Estimates, from a fitted model

Columns: ML-estimated workfunction [electron-volts]; ML-estimated thermal conductivity [W/(m K)]; ML-estimated Young's modulus [GPa]
Ti1.6Zn0.4N2: 3.6 16.7 373
La0.57Ca0.43B6: 2.7 44.1 337
CuAsS2: 5.0 1.79 74
BaAl2S4: 4.8 1.95 53
CaGa6 (space group Pm-3m): 4.0 21.0 65
Ca0.8Sr0.2Pd3P: 4.0 15.9 120
HfTe0.54Se1.46: 5.1 2.89 55
BiOsMn: 4.3 7.2 117